Estimates, from a fitted model

# ML-estimated T_m [K]
Li2LuI2Br3 | 865
AgInNd2Se6 | 1320
SrBi | 1368
K6SI4 | 974
Cs2ErAl6Cd3 | 1015
AlHg | 585
Na2CoAg4As3 | 964
Mn2AgI5 | 738
SrMg(GeO3)2 | 1653
Rb3ZnBr5 (I4/mcm) | 791
I2O7 | 465
AsHgSiS4 | 789
lithium bismuthate | 1193
Sr(AsO3)2 | 1532
Mn3PdBr2Cl6 | 733
NbYb2 | 1212